These calculated values have been blurred a little, so none is exact

Crystal, Case, Theory, Remark, Result
monoclinic HfO2, Y_Hf substitutional defect with interstitial F as its nearest neighbour, approximate HSE06, Y_Hf–F_i can rearrange into a lower defect; F_i can rearrange into a lower defect, binding energy (positive if they attract) (Fermi level at mid-gap) 0.19 eV
α-Al2O3, complex of La substituting for Al and a single La atom replacing Al at nearest-neighbour separation, approximate HSE06, -, binding energy (attraction positive) for La_Al(+1) + La_Al(+1) → La_Al–La_Al(+2) -0.37 eV
4H-SiC, vanadium-for-silicon substitution adjacent to the silicon vacancy, approximate HSE06, vanadium_Si–v_Si(+1) can rearrange into a lower defect; vanadium_Si–v_Si can rearrange into a lower defect; v_Si can rearrange into a lower defect, "association energy (EF at the VBM, energy released on pairing) 0.06 eV"
diamond cubic Si, interstitial C with the P-on-Si substitution as its nearest neighbour, approximate HSE06, -, binding energy in the neutral charge state 0.83 eV